ScMoB4 (Immm) by ML-r2SCAN meta-GGA -> room-temperature resistivity 12.0 μΩ-cm
Na3PSe3S (Amm2) by ML-r2SCAN meta-GGA -> ε_inf 4.34
1L MoSSe (Se side down) contacted by NbN(100) by ML-r²SCAN+rVV10 -> energy per unit area to separate the interface into unrelaxed slabs 0.95 J/m²
CuMgAs (Pnma, no. 62), As_i diffusion, path: the easiest by ML-r²SCAN+rVV10 on a learned potential's paths -> migration energy 0.55 eV
Pt14Bi3InV2Mn4O46 (R32, no. 155) by ML-r²SCAN+U -> hole effective mass 6.6 m_0
(110) Sr2GaSiRu2O10 surface (P2/c, no. 13) by ML-r2SCAN meta-GGA -> workfunction 5.22 eV
film of CaSe(100) (Fm-3m) on MgNb2O6(110) (Pbcn) by ML-r²SCAN+rVV10 (remark: this method failed a lab check) -> work of separation W_sep 0.70 J/m²
AlZn3Hg4 (I4/mmm, no. 139) by ML-r2SCAN meta-GGA -> estimated band-gap energy 0.00 eV
KTaxNb1−xO3 (x = 0.5)/PbHfO3 interface, (001) orientation, at the in-plane lattice constant of BaSnO3 by an ML model of a dielectric-dependent hybrid+SOC (remark: this method failed a lab check) -> valence band offset ΔE_v (positive if lower in PbHfO3) -0.54 eV
GeAsSe(001) (Pnna)/InGaO3(10-12) (P63/mmc) stack by ML-r²SCAN+rVV10 with HSE06 band edges -> valence band offset ΔE_v (positive if lower in InGaO3) 2.27 eV
NbCoPd9Ru (P-6m2) by ML-r2SCAN meta-GGA -> modulus of rigidity (G) 67 GPa
amorphous Ta0.85Ti0.15O2.43 by ML-r²SCAN+rVV10 (remark: a learned potential made the glass) -> gravimetric density 7.09 g/cm^3
In0.4375Ga0.5625As/CdS on GaSb(001) by ML-HSE06+SOC (remark: this method failed a lab check) -> valence band offset ΔE_v (positive if lower in CdS) 1.30 eV
Mg4Ta2O9(0001) (P-3c1)/CaMoO4(101) (I41/a) stack by ML-r²SCAN+rVV10 with HSE06 band edges -> valence band offset ΔE_v (positive if lower in CaMoO4) 0.43 eV
film of MgPd(100) (Pm-3m) on MgO(100) (Fm-3m) by ML-r²SCAN+rVV10 (remark: this method failed a lab check) -> work of separation W_sep 0.99 J/m²
amorphous silicon strontium lanthanum zirconium oxynitride (Sr/(Si+Sr+La+Zr) = 0.26, La/(Si+Sr+La+Zr) = 0.22, Zr/(Si+Sr+La+Zr) = 0.03, N/(N+O) = 0.63) by ML-r²SCAN+rVV10 (remark: a learned potential made the glass) -> formation energy per atom -2.07 eV/atom
Cu2K3O3 (F-43m, no. 216) by ML-HSE06 hybrid DFT -> estimated band-gap energy 1.97 eV
amorphous As0.46S0.29Te0.15Si0.1 by ML-r²SCAN+D3 (remark: a learned potential made the glass) -> formation energy per atom -0.10 eV/atom
YBrF2 (R-3m), (01-18) surface by ML-r²SCAN+rVV10 -> surface energy 0.36 J/m²
La8Au2Al (Imm2), (011) surface by ML-r2SCAN meta-GGA -> workfunction 2.84 eV
Fe6Sc9NpN13 (P-1, no. 2) by ML-r2SCAN meta-GGA -> modulus of rigidity (G) 120 GPa
(201) MnCa3O4 surface (Cmmm, no. 65) by ML-r²SCAN+U -> ionization potential 3.45 eV
ZrGa24Si5O48 (P2/m, no. 10) by ML-HSE06 hybrid DFT -> estimated band-gap energy 4.44 eV
Ni2Ca3Ge3O12 (C2/c, no. 15), neutral missing oxygen atom, oxygen-rich environment by ML-HSE06 hybrid DFT -> E_f 1.56 eV
(001) GaAu3Sc surface (Pnma, no. 62) by ML-r2SCAN meta-GGA -> CO adsorption energy (r2SCAN) -0.79 eV
fluorite-structured CeO2(110)–Co(0001) interface by ML-r²SCAN+rVV10 (remark: this method failed a lab check) -> work of separation W_sep 1.74 J/m²
HgScGe2P4 (I-4, no. 82) by ML-r²SCAN+rVV10 (remark: without LO-TO splitting) -> highest phonon wavenumber at q = 0 (without LO–TO splitting) 380 cm-1
ordered Mg0.5Zn0.5Se (Pmn21, no. 31) by ML-r²SCAN+rVV10 (remark: without LO-TO splitting) -> highest phonon wavenumber at q = 0 (without LO–TO splitting) 308 cm-1
CdGa2O4 (cadmium gallate) (Fd-3m, no. 227), sodium at an interstitial site by an ML model of the study of a defect (r²SCAN, against HSE06's band edges) (remark: further charges may be stable) -> ΔE_f of the defect at midgap under optimal growth conditions for its formation 1.19 eV
Ca3LiTe4 (Pm-3m, no. 221) by ML-r²SCAN+rVV10 -> ΔH_f -1.57 eV/atom
film of Li(100) (Im-3m) on InP(100) (F-43m) by ML-r²SCAN+rVV10 (remark: this method failed a lab check) -> work of separation W_sep 2.16 J/m²
KThSn3I5Cl6 (C2) by ML-r²SCAN+rVV10 -> estimated band-gap energy 2.65 eV